{"compound": "Al2 Ca1 Pt9", "space_group": "P4/mmm, tetragonal", "method": "ML-r2SCAN meta-GGA", "visible light transmittance of a 10 nm film [%]": 14}
{"compound": "Ga7 Ir7 Pd1 Rh7 Zr12", "space_group": "P-62m, hexagonal", "method": "ML-r2SCAN meta-GGA", "visible light transmittance of a 10 nm film [%]": 21}
{"compound": "Au2 In3 Sr3", "space_group": "Cmcm, orthorhombic", "method": "ML-r2SCAN meta-GGA", "visible light transmittance of a 10 nm film [%]": 34}
{"compound": "Al1 Ba2 C2 Ti1", "space_group": "P63/mmc, hexagonal", "method": "ML-r2SCAN meta-GGA", "visible light transmittance of a 10 nm film [%]": 41}
{"compound": "Rb2In3", "space_group": "Ima2", "method": "ML-r2SCAN meta-GGA", "visible light transmittance of a 10 nm film [%]": 23}
{"compound": "As1 Pd1", "space_group": "P-6m2, hexagonal", "method": "ML-r2SCAN meta-GGA", "visible light transmittance of a 10 nm film [%]": 30}
{"compound": "P1 Rh1 Ta1", "space_group": "P-62m, hexagonal", "method": "ML-r2SCAN meta-GGA", "visible light transmittance of a 10 nm film [%]": 21}
{"compound": "CaRa(PO4)2", "space_group": "P-3m1", "method": "ML-r2SCAN meta-GGA", "visible light transmittance of a 10 nm film [%]": 96}
{"compound": "La2 Mg1 Zn2", "space_group": "P4/mbm, tetragonal", "method": "ML-r2SCAN meta-GGA", "visible light transmittance of a 10 nm film [%]": 27}
{"compound": "Ba2 In2 P1 Sb2", "space_group": "I4/mmm, tetragonal", "method": "ML-r2SCAN+rVV10", "visible light transmittance of a 10 nm film [%]": 32}
{"compound": "Ge1 S3 Sc4", "space_group": "Pmmm, orthorhombic", "method": "ML-r2SCAN+rVV10", "visible light transmittance of a 10 nm film [%]": 45}
{"compound": "Ni1 Rh2 Ta1", "space_group": "P-6m2, hexagonal", "method": "ML-r2SCAN meta-GGA", "visible light transmittance of a 10 nm film [%]": 12}
{"compound": "As8 Ir5 Ru5 Y4", "space_group": "Pm-3m, cubic", "method": "ML-r2SCAN meta-GGA", "visible light transmittance of a 10 nm film [%]": 25}
{"compound": "Y3Zr3RhTe2", "space_group": "P-62m", "method": "ML-r2SCAN meta-GGA", "visible light transmittance of a 10 nm film [%]": 30}
{"compound": "Ca2SrRh2", "space_group": "P4/mbm", "method": "ML-r2SCAN meta-GGA", "visible light transmittance of a 10 nm film [%]": 30}
{"compound": "Ga9 La1 Te12 Y2", "space_group": "P4mm, tetragonal", "method": "ML-r2SCAN+rVV10", "visible light transmittance of a 10 nm film [%]": 33}